Estimated by a model fitted to DFT

* film of orthorhombic SrNbO3(010) on chalcopyrite CuBS2(110): estimated r²SCAN+rVV10 (remark: this method failed a lab check: work of separation) work of separation 1.1 J/m²
* film of α-SrTa2O6(100) on tetragonal InGaP2(100) [zincblende (110)]: estimated r²SCAN+rVV10 work of separation 1 J/m²
* Zr-terminated CaZrO3(010) (orthorhombic perovskite structure) with a Ce(111) overlayer: estimated r²SCAN+rVV10 (remark: this method failed a lab check: a work of adhesion's change between two substrates) work of separation 1.7 J/m²
* P4/mcc TaTe4(100) on P213 RhSi(100): estimated r²SCAN+rVV10 work of separation 1 J/m²
* film of fcc Cu(111) on cubic BeSe(111)A: estimated r²SCAN+rVV10 (remark: this method failed a lab check: work of separation) work of separation 1.2 J/m²
* film of orthorhombic ZrGe2(001) on hexagonal La(0001): estimated r²SCAN+rVV10 work of separation 2.5 J/m²
* film of cubic AgCl(100) on rhombohedral RbLuO2(0001): estimated r²SCAN+rVV10 work of separation 0.5 J/m²
* film of hexagonal WS2(0001) on orthorhombic PdF4(110): estimated r²SCAN+rVV10 work of separation 0.4 J/m²
* film of TaN(11-20) (P-6m2) on cementite-type Cr3C(010): estimated r²SCAN+rVV10 work of separation 4.6 J/m²
* film of orthorhombic Ti3B4(001) on cubic GaN(110): estimated r²SCAN+rVV10 (remark: this method failed a lab check: work of separation) work of separation 3.4 J/m²
* Im-3m V(110) on Fd-3m Si(111): estimated r²SCAN+rVV10 (remark: this method failed a lab check: work of separation) work of separation 4 J/m²
* film of cubic ScSb(100) on hexagonal Ru(10-11): estimated r²SCAN+rVV10 work of separation 3 J/m²
* film of rhombohedral Ti5Al2C3(0001) on hexagonal PtSb(10-10): estimated r²SCAN+rVV10 work of separation 3.2 J/m²
* film of cubic LaMg2(100) on hexagonal GaS(0001): estimated r²SCAN+rVV10 (remark: this method failed a lab check: work of separation) work of separation 0.6 J/m²
* CoSi2(110) (fluorite structure) with a Ta(110) overlayer: estimated r²SCAN+rVV10 (remark: this method has passed no lab check, and failed one on pairs that react) work of separation 4.4 J/m²
* P63/mmc NbSe2(0001) on I41/a SrAu2O4(100): estimated r²SCAN+rVV10 (remark: this method failed a lab check: work of separation) work of separation 0.7 J/m²
* film of rhombohedral RbSmO2(10-14) on cubic KCl(110): estimated r²SCAN+rVV10 work of separation 0.4 J/m²
* Fd-3m YPt2(111) on Pm-3m NdCd(100): estimated r²SCAN+rVV10 work of separation 3.5 J/m²
* film of bcc Cr(100) on β-Mn-type Mo3Al2C(100): estimated r²SCAN+rVV10 work of separation 4.4 J/m²
* LaScO3(100) (orthorhombic perovskite structure) with a Cu(001) overlayer: estimated r²SCAN+rVV10 (remark: this method failed a lab check: a work of adhesion's change between two substrates) work of separation 1.2 J/m²
* P6/mmm BaAg5(11-21) on I41/a CaZnF4(001): estimated r²SCAN+rVV10 (remark: this method failed a lab check: work of separation) work of separation 0.8 J/m²
* Fm-3m Cu(100) on F-43m TbNiSb(110): estimated r²SCAN+rVV10 (remark: this method failed a lab check: work of separation) work of separation 2.4 J/m²
* film of rhombohedral SrZrN2(10-14) on cubic SrN2O6(100): estimated r²SCAN+rVV10 work of separation 0.6 J/m²
* film of MAX-phase Zr2InN(10-10) on orthorhombic MoP2(010): estimated r²SCAN+rVV10 work of separation 2.4 J/m²
* film of fcc Cu(110) on trigonal SrZn2P2(0001): estimated r²SCAN+rVV10 (remark: this method failed a lab check: work of separation) work of separation 2.2 J/m²
* P42/mnm RuO2(100) on F-43m NbRuSb(110): estimated r²SCAN+rVV10 (remark: this method failed a lab check: work of separation) work of separation 3.2 J/m²
* film of cubic SrTl(100) on tetragonal CdAs2(100): estimated r²SCAN+rVV10 (remark: this method failed a lab check: work of separation) work of separation 1.6 J/m²
* film of orthorhombic ScGe(111) on hexagonal WSe2(0001): estimated r²SCAN+rVV10 (remark: this method failed a lab check: work of separation) work of separation 0.4 J/m²
* Pm-3m TmTl(110) on Im-3m Na(110): estimated r²SCAN+rVV10 work of separation 1 J/m²
* Fd-3m HfMo2(100) on Pm-3m Sr3BiN(100): estimated r²SCAN+rVV10 (remark: this method failed a lab check: work of separation) work of separation 2.1 J/m²
* Fm-3m Cs2PtCl6(111) on P63mc InN(0001)A: estimated r²SCAN+rVV10 work of separation 0.8 J/m²
* I4/mmm VNi3(001) on Fm-3m Ac(100): estimated r²SCAN+rVV10 work of separation 2.9 J/m²